Task: estimate the ML-r²SCAN with HSE06 band edges result for HfW2 deposited on SiGe (001) (remark: this method failed a lab check).
Answer: n-SBH 0.5 eV